Q: What does ML-BEEF-vdW, on RPBE's structures give for the (11$\bar{2}$0) face of Hf$_6$FeIr$_2$ (space group P$\bar{6}$2m, No. 189)?
A: The ΔE$_{ads}$ of H* (DFT, BEEF-vdW) is -0.97 eV.

Q: What does ML-RPBE give for the (113) surface of Ti3Cu2ZnSc6 (space group P4/mmm)?
A: The adsorption energy of atomic hydrogen at the GGA-RPBE level is -0.98 eV.

Task: estimate the ML-RPBE result for the (100) surface of SbRhTe4 (space group C2/m).
Answer: adsorption energy of atomic sulfur at the GGA-RPBE level 0.71 eV

Task: estimate the ML-RPBE result for the (1 1 2) face of HfCuSn$_5$ (space group P4/mmm, No. 123).
Answer: E$_{ads}$ of OOH (RPBE) 2.92 eV

Q: What does ML-r2SCAN give for the (0001) face of Hf$_3$Hg$_2$B$_5$ (space group P$\bar{3}$m1, No. 164)?
A: The adsorption energy E$_{ads}$ of S at the r2SCAN level is 0.10 eV.

Task: estimate the ML-RPBE result for the (1 0 3) face of Hf$_6$Ta$_3$NbV$_2$C$_5$ (space group Immm, No. 71).
Answer: adsorption energy of atomic oxygen at the GGA-RPBE level -3.00 eV

Task: estimate the ML model of the study of adsorption in HSE06 (starting from r²SCAN's structures) result for the (10-11) surface of Y3InN2 (space group P63/mmc).
Answer: DFT-HSE06 adsorption energy of atomic nitrogen -1.23 eV

Q: What does an ML model of the study of adsorption in HSE06 (starting from r²SCAN's structures) give for the (0 0 1) face of Ti$_2$Au$_5$As$_2$ (space group Pc, No. 7)?
A: The DFT-HSE06 adsorption energy of atomic sulfur is -0.42 eV.

Q: What does an ML model of the study of adsorption in HSE06 (starting from r²SCAN+rVV10's structures) give for a (109) slab of NdRu2Ge2 (neodymium ruthenium germanide) (space group I4/mmm)?
A: The DFT-HSE06 adsorption energy of atomic hydrogen is -0.76 eV.

Q: What does ML-RPBE give for the (1 0 3) face of Ca$_3$Hf$_5$C$_5$O$_3$ (space group P4/nmm, No. 129)?
A: The adsorption energy of atomic chlorine at the GGA-RPBE level is -2.14 eV.

Q: What does ML-r2SCAN give for the (1 0 4) face of MgTa$_4$Pt$_5$ (space group P4/mmm, No. 123)?
A: The adsorption energy E$_{ads}$ of O at the r2SCAN level is -2.47 eV.

Task: estimate the ML-RPBE result for the (1 3 0) face of Rb$_2$Ho$_2$ZrTe$_7$H$_2$ (space group C222, No. 21).
Answer: E$_{ads}$ of CO (RPBE) -0.45 eV

Q: What does ML-RPBE give for the (11$\bar{2}$0) face of PdGa (space group P6$_3$/mmc, No. 194)?
A: The E$_{ads}$ of CO (RPBE) is -0.52 eV.

Task: estimate the ML-RPBE result for the (112) surface of Ni4Nb7 (space group P-1).
Answer: adsorption energy of atomic oxygen at the GGA-RPBE level -2.27 eV

Task: estimate the ML model of the study of adsorption in HSE06+D4 (starting from r²SCAN's structures) result for the (11$\bar{2}$0) face of Yb$_3$Ti$_4$Ge$_9$C$_3$ (space group P6$_3$/mmc, No. 194).
Answer: ΔE$_{ads}$ of H (HSE06-D4) -0.80 eV

Task: estimate the ML model of the study of adsorption in HSE06 (starting from r²SCAN's structures) result for the (0 0 1) face of Gd$_2$MgO$_4$ (space group Pnma, No. 62).
Answer: ΔE$_{ads}$(CO) at the HSE06 level -0.33 eV

Task: estimate the ML model of the study of adsorption in HSE06 (starting from r²SCAN's structures) result for the (0001) face of RuIr$_3$Te$_8$ (space group P$\bar{3}$m1, No. 164).
Answer: ΔE$_{ads}$(CH$_3$) at the HSE06 level 0.76 eV

Q: What does an ML model of the study of adsorption in HSE06+D4 (starting from r²SCAN's structures) give for the (310) surface of Zr2Co (space group I4/mcm)?
A: The ΔE$_{ads}$ of Cl (HSE06-D4) is -3.06 eV.

Q: What does ML-r2SCAN give for the (40-1) surface of AlNiSn7Rh5 (space group Cm)?
A: The adsorption energy E$_{ads}$ of H at the r2SCAN level is -0.36 eV.

Q: What does ML-RPBE give for the (2 1 3) face of Fe$_5$B$_3$ (space group I4/mcm, No. 140)?
A: The adsorption energy of atomic carbon at the GGA-RPBE level is 1.73 eV.

Q: What does an ML model of the study of adsorption in HSE06 (starting from r²SCAN's structures) give for the (10$\bar{1}$0) face of NbAg (space group P6$_3$/mmc, No. 194)?
A: The DFT-HSE06 adsorption energy of atomic oxygen is -2.03 eV.

Task: estimate the ML-RPBE result for the (10$\bar{1}$4) face of Tl$_2$InAsO$_4$ (space group R$\bar{3}$m, No. 166).
Answer: adsorption energy of atomic chlorine at the GGA-RPBE level 0.16 eV

Q: What does an ML model of the study of adsorption in HSE06 (starting from r²SCAN's structures) give for the (1 0 2) face of CaCu$_2$GeS$_4$ (space group I$\bar{4}$2m, No. 121)?
A: The ΔE$_{ads}$(CO) at the HSE06 level is -0.61 eV.

Q: What does ML-RPBE give for the (010) surface of NbGaSi (space group Cmcm)?
A: The adsorption energy of atomic hydrogen at the GGA-RPBE level is 0.04 eV.

Q: What does ML-r2SCAN give for the (0001) face of BaSi(FeO$_3$)$_2$ (space group R$\bar{3}$, No. 148)?
A: The adsorption energy E$_{ads}$ of S at the r2SCAN level is 0.44 eV.

Q: What does ML-BEEF-vdW, on RPBE's structures give for the (2 0 1) face of Ac$_6$V$_4$Ga$_6$Si$_3$Ni$_3$ (space group P$\bar{4}$m2, No. 115)?
A: The CO adsorption energy (BEEF-vdW) is -1.84 eV.

Q: What does ML-RPBE give for the (3 0 $\bar{2}$) face of Ba$_2$Sr$_3$In$_2$ (space group C2/m, No. 12)?
A: The adsorption energy of atomic oxygen at the GGA-RPBE level is -2.29 eV.

Task: estimate the ML-RPBE result for the (10$\bar{1}$0) face of Pd$_9$Cu$_3$B$_5$ (space group P$\bar{6}$2m, No. 189).
Answer: adsorption energy of atomic hydrogen at the GGA-RPBE level -0.27 eV

Task: estimate the ML-RPBE result for the (0001) surface of Sn4As2F (space group R-3m).
Answer: adsorption energy of atomic nitrogen at the GGA-RPBE level 1.64 eV

Task: estimate the ML model of the study of adsorption in HSE06 (starting from r²SCAN's structures) result for the (0001) face of molybdenum digermanide (MoGe$_2$) (space group P6$_2$22, No. 180).
Answer: DFT-HSE06 adsorption energy of atomic chlorine -1.20 eV

Task: estimate the ML model of the study of adsorption in HSE06 (starting from r²SCAN's structures) result for the (1 0 0) face of Lu$_5$TaC$_4$ (space group C2/m, No. 12).
Answer: DFT-HSE06 adsorption energy of atomic hydrogen -1.24 eV

Task: estimate the ML-RPBE result for the (0 0 1) face of Sr$_4$Pt$_2$HfO$_8$ (space group I$\bar{4}$m2, No. 119).
Answer: adsorption energy of atomic chlorine at the GGA-RPBE level -0.83 eV